Pb3P2O8 [R-3m] | ML-DFT (r2SCAN) | electronic band gap at the r2SCAN level without SOC: 4.03 eV
Zr3HIN6O24 [C2/c] | ML-DFT (r2SCAN) | electronic band gap at the r2SCAN level without SOC: 3.26 eV
AgAsS2 [Pna21] | ML-DFT (r2SCAN) | electronic band gap at the r2SCAN level without SOC: 1.47 eV
lanthanum orthoniobate [P6222] | ML-DFT (r2SCAN) | electronic band gap at the r2SCAN level without SOC: 4.37 eV
CuLaRbO3 [C2/m] | ML-DFT (r2SCAN) | electronic band gap at the r2SCAN level without SOC: 1.21 eV
CuYS2 [P-421m] | ML-DFT (r2SCAN) | electronic band gap at the r2SCAN level without SOC: 1.54 eV
C2H5N3NaO4PS [P-1] | ML-DFT (r2SCAN) | electronic band gap at the r2SCAN level without SOC: 4.12 eV
La8Ac4S3N6O6 [C2/m] | ML-DFT (r2SCAN) | electronic band gap at the r2SCAN level without SOC: 1.35 eV
In2Tl2Ge2Br3Cl9 [P1] | ML-DFT (r2SCAN) | electronic band gap at the r2SCAN level without SOC: 2.89 eV
Zr2SiN4 [P21/c] | ML-DFT (r2SCAN) | electronic band gap at the r2SCAN level without SOC: 2.11 eV
MgSe2O6F2 [P-3] | ML-DFT (r2SCAN) | electronic band gap at the r2SCAN level without SOC: 4.57 eV
K3Ag3Pd2Se7Br22 [C2] | ML-DFT (r2SCAN) | electronic band gap at the r2SCAN level without SOC: 1.10 eV
ZnTlLiSe2 [C2/m] | ML-DFT (r2SCAN) | electronic band gap at the r2SCAN level without SOC: 1.81 eV
Cs2CuCo2O4 [C2/m] | ML-DFT (r2SCAN) | electronic band gap at the r2SCAN level without SOC: 1.14 eV
Bi2BaS4 [Cmcm] | ML-DFT (r2SCAN) | electronic band gap at the r2SCAN level without SOC: 1.15 eV
RuSb3O7 [C2] | ML-DFT (r2SCAN) | electronic band gap at the r2SCAN level without SOC: 0.44 eV
LiRaLaO3 [Cmcm] | ML-DFT (r2SCAN) | electronic band gap at the r2SCAN level without SOC: 3.34 eV
Cr2KCs3O8 [P-3m1] | ML-DFT (r2SCAN) | electronic band gap at the r2SCAN level without SOC: 3.42 eV
RbCsGeSeS2 [C2/m] | ML-DFT (r2SCAN) | electronic band gap at the r2SCAN level without SOC: 2.38 eV
C4H4KN3O5 [P21/c] | ML-DFT (r2SCAN) | electronic band gap at the r2SCAN level without SOC: 3.90 eV
HgLiBr3 [Cmc21] | ML-DFT (r2SCAN) | electronic band gap at the r2SCAN level without SOC: 2.27 eV
Li2CsBr2Cl [Cmcm] | ML-DFT (r2SCAN) | electronic band gap at the r2SCAN level without SOC: 5.57 eV
Cs3Mo2O6F3 [P63/mmc] | ML-DFT (r2SCAN) | electronic band gap at the r2SCAN level without SOC: 4.35 eV
Ge4S3Se [P2/c] | ML-DFT (r2SCAN) | electronic band gap at the r2SCAN level without SOC: 0.78 eV